A fitted model's guesses for real and hypothetical materials (not calculations)

Ga$_{0.75}$Al$_{0.25}$Sb/InSb$_{0.0625}$As$_{0.9375}$ heterojunction (substrate: In$_{0.125}$Al$_{0.875}$Sb(001))
functional: ML-HSE06 + SOC
remark: this method failed a lab check
valence band discontinuity ΔE$_v$ (positive if higher in Al$_{0.25}$Ga$_{0.75}$Sb): 0.36 eV

Al0.0625Ga0.9375As0.5625Sb0.4375/Al0.6875Ga0.3125As0.75Sb0.25 on InP(001)
functional: ML-HSE06 + SOC
remark: this method failed a lab check
valence band discontinuity ΔE$_v$ (positive if higher in Al$_{0.0625}$Ga$_{0.9375}$As$_{0.5625}$Sb$_{0.4375}$): 0.38 eV

Hg$_{0.9375}$Zn$_{0.0625}$S/ZnTe$_{0.0625}$Se$_{0.9375}$ heterojunction (substrate: In$_{0.125}$Ga$_{0.875}$As(110))
functional: ML-HSE06 + SOC
remark: this method failed a lab check
valence band discontinuity ΔE$_v$ (positive if higher in Zn$_{0.0625}$Hg$_{0.9375}$S): 0.16 eV

germanium/ZnTe$_{0.25}$Se$_{0.75}$ heterojunction (substrate: In$_{0.0625}$Al$_{0.9375}$As(001))
functional: ML-HSE06 + SOC
remark: this method failed a lab check
valence band discontinuity ΔE$_v$ (positive if higher in Ge): 1.08 eV